A fitted model's guesses for materials that may not exist (not calculations)

[ML-r²SCAN] Y5CoSi2 in #55: best-axis ρλ = 36.8 ×10⁻¹⁶ Ω m²
[ML-r²SCAN] Sr2GaAuAl4 in #38: best-axis ρλ = 18.1 ×10⁻¹⁶ Ω m²
[ML-r²SCAN] ScAu6Zn6 in Immm: best-axis ρλ = 13.7 ×10⁻¹⁶ Ω m²
[ML-r²SCAN] Er3PdCu2 in Cmmm: best-axis ρλ = 10.7 ×10⁻¹⁶ Ω m²